Surrogate-model predictions for real and hypothetical materials (not simulated directly)

We ran ML-r2SCAN on LaZrAu<sub>17</sub> in Cmcm, orthorhombic and found that its absorptive part of the interband relative permittivity at 1 eV is 46.0. When Cu6O2Al in C2/m is calculated with ML-r2SCAN, the ΔE<sub>f</sub> with SOC is -0.63 eV per atom. We ran ML-r2SCAN+U and PBEsol+U on ZrBaVSe4 in Pna21 and found that its maximum g<sub>33</sub> over all directions is 41 mV m/N. When LiMg<sub>2</sub>CoFeS<sub>5</sub> in P1, triclinic is calculated with ML-r2SCAN, the highest spin moment in any atom-centred sphere is 3.37 μB.